The following values are all machine-learning estimates of the named functional's results, rather than calculations or measurements. Some random noise has been added.

The surrogate HSE06 number for the binding energy (neutral pair from neutral constituents, > 0 is attractive) of a nearest-neighbor C(Si)–Mo(Si) pair in diamond cubic Si is about 0.7 eV.
Modelling the ruthenium–scandium complex (Ru_Si–Scᵢ) in zinc-blende Si₀.₅Ge₀.₅ (#216, modeled as an ordered alloy) with surrogate HSE06, one finds that the complex binding energy for neutral defects (positive means attraction) is 2.2 eV.
Note that the surrogate HSE06 association energy (positive if bound) for neutral pair from neutral constituents for the complex formed by substitutional Au and substitutional Sc in silicon-I is about 1.5 eV.
[surrogate HSE06] The pairing energy (neutral defects, positive means attraction) for a Co–Hf defect pair (Co_i–Hf_i) in silicon-I is 1.7 eV.
The surrogate HSE06 number for the trap binding energy (last interstitial only, all species neutral, positive if trapped) of Si containing one Pd atom in an interstitial position attached to the B3V complex is 3.6 eV.
The surrogate HSE06 number for the incremental binding energy (separate cluster and interstitial minus the combined complex, all neutral) of interstitial Au added to a single Ge2V defect in Si is 5.62 eV.
Within the surrogate HSE06 approximation, the complex binding energy (neutral defects, positive = bound) for vanadium on a lattice site adjacent to Sc on a lattice site in elemental silicon takes the value 2.82 eV.
Density functional theory with surrogate HSE06 puts the capture energy (drop in energy on adding one neutral interstitial to the neutral cluster) for diamond cubic Si (Fd-3m) containing an extra Sc atom between lattice sites attached to a dopant-vacancy complex of composition Ge3V at 3.0 eV.
